These calculated values have been blurred a little, so none is exact.

Question: For Ga substituting for Si in atomic plane 3 of the interface between amorphous Ti0.50(Si,Ge)0.50 and Si0.5Ge0.5 (site 1, coordinated by 3 Ge and 1 Si, sample 4), what is the segregation energy relative to the bulk in approximate HSE06 (VASP, unrelaxed)? Answer: about -0.8 eV.
Density functional theory with approximate r²SCAN puts the energy barrier for three-dimensional migration for vacancy-assisted diffusion of substitutional calcium on gallium sites in GaSb (gallium antimonide) (F-43m, zinc-blende, q = -4) (remark: The guest and the vacancy have formal charges of one sign, so they may repel, and be kept together only by the definition) at about 1.35 eV.
The approximate r²SCAN number for the energy for P-site substitution in the second InP atomic layer with respect to the main interfacial site of Se in place of As or P at the interface of In0.5Ga0.5As on InP(001) (1.43×10¹⁴ per cm²) is -0.02 eV.
The work per unit area to separate the interface into two free surfaces that approximate r2SCAN+rVV10 assigns to tetragonal NbP(001) on a hexagonal LiPd(0001) substrate is 3.74 J m-2.
Within approximate r²SCAN, the upper-bound migration barrier for 3D percolation for interstitial cobalt diffusion in ZnO (zinc oxide) (P6_3mc, wurtzite, q = +2, unpaired electrons: 3) comes to 0.4 eV.
Approximate HSE06+SOC valence-band offset (In0.4375Al0.5625As0.8125Sb0.1875 minus In0.25Al0.375Ga0.375Sb) for In0.4375Al0.5625As0.8125Sb0.1875/In0.25Al0.375Ga0.375Sb on GaSb(001): about -0.75 eV.
According to approximate PBE0, the association energy (energy cost of separating the pair) for (C_O-Ti_Hf)[2+] from C_O[2+] + Ti_Hf[0] for a complex of carbon incorporated on the oxygen sublattice and titanium incorporated on the hafnium sublattice (C_O–Ti_Hf) in baddeleyite-type hafnium oxide equals 1.66 eV.
With the approximate r²SCAN functional, the energy barrier for three-dimensional migration for Li migration by the vacancy mechanism in ZnTe (F-43m, zinc-blende, on Zn's site, paired with a vacancy of Zn, charge -3) (remark: The guest and the vacancy have formal charges of one sign, so they may repel, and be kept together only by the definition) works out to 1.48 eV.
[approximate PBE0] The association energy (energy cost of separating the pair) for (La_Hf-Mg_Hf)[-] from La_Hf[-] + Mg_Hf[0] for a complex of lanthanum incorporated on the hafnium sublattice and magnesium incorporated on the hafnium sublattice (La_Hf–Mg_Hf) in HfO2 (hafnium oxide) (Pca2_1) (remark: the host may rearrange around Mg_Hf(0)) is about 1.5 eV.
In this work, the association energy (energy cost of separating the pair) for neutral defects for a complex of fluorine incorporated on the oxygen sublattice and the silicon vacancy (F_O–V_Si) in ZrSiO4 (zirconium silicate) (I4_1/amd) (remark: F_O–v_Si can rearrange into a lower defect; v_Si(0) can rearrange into a lower defect; the host may rearrange around v_Si(0); v_Si can rearrange into a lower defect) at the approximate HSE level is about 6.03 eV.
The approximate r2SCAN with HSE06 band edges prediction for the n-type barrier height of the Ni3Al/Ge(100) interface (remark: this method failed its lab check) is about 0.45 eV.
The approximate r2SCAN+rVV10 with HSE06 band edges data give the conduction-band offset (Bi2O2Se minus ZnCl2) for a film of tetragonal Bi2O2Se(101) on orthorhombic ZnCl2(010) as about -2.98 eV.
For the conduction-band offset (Si0.5Ge0.5 minus Si) for the Si/Ge0.5Si0.5 heterojunction on a (110) Si0.5Ge0.5 substrate, the approximate HSE06+SOC value is 0.0 eV.
Within approximate PBE0, the association energy (energy cost of separating the pair) for (P_Si-Zr_Si)[+] from P_Si[+] + Zr_Si[0] for P on Si's site next to Zr on Si's site in α-quartz SiO2 (P3221) comes to 0.69 eV.
